Approximate values: calculated results with some random noise added.

Property: ε(3+/4+) − E_v; system: the N–N complex (NO–NO) in B1 magnesium monoxide (remark: N_O–N_O(+4) may not be converged); approximate HSE06 value: about 0.33 eV.
When monoclinic TaAs2 (20-1) on top of tetragonal AgAlSe2 (110) (remark: this method failed a lab check: a barrier's change between two metals on one substrate) is treated with approximate r2SCAN+rVV10 with HSE06 band edges, the Φ_Bn is about 0.84 eV.
For a system consisting of the GaSb/ZnCdTe (Zn fraction 0.8125) interface, coherently strained to (110)-oriented InAs, the approximate HSE06 + SOC valence band discontinuity ΔE_v (positive if higher in GaSb) is about 0.7 eV.
Density functional theory with approximate HSE06 + SOC puts the conduction band discontinuity ΔE_c (positive if higher in InAs0.375Sb0.625) for the In0.375Al0.5Ga0.125Sb/InAsSb (Sb fraction 0.625) interface, coherently strained to (001)-oriented InP0.375Sb0.625 (remark: a layer has next to no gap) at about -0.8 eV.
Approximate r2SCAN | the H impurity in Ti at T = 750 K | segregation energy at the most favorable site | about -0.10 eV
The change in electron Schottky barrier height obtained with approximate r2SCAN (VASP, relaxed, k points: 3, spin orbit: False) for Sb in a void of the film (site 2, with 3 Ti and 6 Si as neighbours) at a contact of amorphous Ti0.50Si0.50 on Si, wide sample 7 is about 0.04 eV.
We report the approximate r2SCAN acceptor ionization energy (−/0) for the F–vacancy complex (FO–VO) in wurtzite beryllium monoxide (#186) as 6.04 eV.
Next is the Mg–Si complex (MgGa–SiGa) in wurtzite gallium mononitride, where approximate r2SCAN puts the E(d = 4.5 Å) − E(nearest pair) for q = 0 (lowest found) at about 0.0 eV.
Q: What is the approximate HSE06 metastable ε(3+/4+) − E_v for F on O's site next to N on O's site in beta-Ga2O3 (C2/m) (remark: F_O–N_O(+4) may not be converged)? A: 1.05 eV.
For B migration by the interstitial mechanism in CaF2 (Fm-3m, fluorite-type, charge +3) (remark: 1 of the search's elastic bands or relaxations gave no result, which could hide a lower path), the approximate HSE06 migration barrier for 3D percolation is about 0.9 eV.
The approximate HSE06 value of the E_b (neutral defects, energy cost of separating the pair) for the In–Mg complex (InHf–MgHf) in monoclinic hafnium(IV) oxide (#14) (remark: the host may rearrange around In_Hf–Mg_Hf(0)) is about 0.95 eV.
As for Cd in place of Al or Ga at the interface of AlAs on GaAs(001) (1.56×10¹⁴ per cm²), the ΔE (substituting for Al in bulk AlAs, relative to the main interface site) with approximate HSE06 comes out at about 0.12 eV.
